KNiNpSe3 (P-3) | ML-r²SCAN | estimated E_gap 0.08 eV
OsZr/Al2O3 gate stack, with 2 interfacial O atoms per nm² | ML-r²SCAN (remark: a learned potential made the glass; this method failed a lab check) | eWF 3.73 eV